ML estimates for known or invented materials (not calculations).

crystal; space group; method; result
ScZr2Ni4Ge4; Immm; ML-r²SCAN; interband contribution to ε2 at 0.5 eV 34.6
MoNi5Pt2; Pbam; ML-r²SCAN; ρ0 × λ 14.2 ×10⁻¹⁶ Ω m²